Provenance: each value below was estimated by a machine-learned model emulating the named method, and none was calculated or measured. Some random noise has been added.

The table lists the ML-estimated hybrid DFT (HSE06) binding energy Eb (energy released on pairing) for neutral pair from neutral constituents for the Ag–Pt complex (AgSi–PtSi) in zincblende Si₀.₅Ge₀.₅ (long-range-ordered alloy) as 0.34 eV.
Turning to the (F_i + P_Sb) complex in GaSb-I, the ML-estimated hybrid DFT (HSE06) binding energy (positive if they attract) (between neutral defects) amounts to 0.6 eV.
Next is substitutional Ga at the Er5Si3/Si(100) interface (remark: an idealized interface), where ML-estimated DFT (r2SCAN) puts the bulk-to-interface transfer energy (dopant energy at the best interface site minus that in the semiconductor) at -0.7 eV.
Q: What is the ML-estimated hybrid DFT (HSE06) binding energy Eb for neutral defects (positive means attraction) for bismuth incorporated on the titanium sublattice neighboring fluorine at an interstitial site in anatase TiO2? A: 3.6 eV.
The ML-estimated DFT (r2SCAN) result for the dopant segregation energy (best interface site relative to the semiconductor interior, negative if the interface is preferred) of substitutional Al on the Si site in the interfacial region of Ga/Si(110) (remark: an idealized interface) is about -0.9 eV.
Based on ML-estimated DFT (r2SCAN), the bulk-to-interface segregation energy for an interstitial H atom at an interface site in the TiSi/Ge(110) stack (remark: an idealized interface) is estimated at about -1.5 eV.
For reference, the ML-estimated hybrid DFT (HSE06) complex binding energy (isolated defects minus complex) for neutral defects for a pair made of indium on a lattice site and manganese on a lattice site (In_Si–Mn_Si) in Si is -0.3 eV.
ML-estimated r2SCAN+rVV10 predicts the work of separation after relaxation for Bi(0001) on Pd2Si(0001) with 1.89 ML of B trapped beneath the film (remark: this method has passed no lab check, and failed one on pairs that react) to be 0.7 J m⁻².
Here the total binding energy (neutral cluster relative to all its separate neutral parts, positive if bound) for a vacancy whose nearest neighbours include three Se in Si is given by ML-estimated hybrid DFT (HSE06) as 8.07 eV.
The table lists the ML-estimated hybrid DFT (HSE06) interstitial trapping energy for the defect in α-germanium made by adding interstitial F to a single SbV defect (remark: all defects neutral) as 1.92 eV.
For a single Pt interstitial at the junction of a-CaO and Si(100) (remark: an idealized interface; a learned potential made the glass), we find the ML-estimated DFT (r2SCAN) segregation energy (dopant energy at the best interface site minus that inside the semiconductor) to be about -0.85 eV.
For the bulk-to-interface segregation energy of a single Ni interstitial at the Sr5Ge3/Si(110) interface (remark: an idealized interface), ML-estimated DFT (r2SCAN) yields -1.59 eV.
We consider the Au(111)/BaO-terminated BaZrO3(001) boundary decorated with an amount of Cl equivalent to 0.17 ML (remark: this method failed a lab check: a work of adhesion's change between two substrates), for which the ML-estimated r2SCAN+rVV10 relaxed separation work is about 0.5 J m⁻².
With the ML-estimated r2SCAN+rVV10 functional, the interfacial work of separation (both surfaces relaxed, impurity retained by the one that binds it more strongly) for the W(110)-on-C-terminated W2C(110) interface carrying S at 0.41 monolayer coverage (remark: this method has passed no lab check, and failed one on pairs that react) works out to 1.0 J m⁻².
Applied to the H_i–Y_Si center in zircon-type ZrSiO4, ML-estimated hybrid DFT (HSE06) gives the association energy (neutral defects, energy released on pairing) as 5.5 eV.
Checked the ML-estimated hybrid DFT (HSE06) E_b (neutral pair from neutral constituents, positive if bound) for interstitial O next to interstitial S in diamond cubic Si (Fd-3m) and got about 0.87 eV.
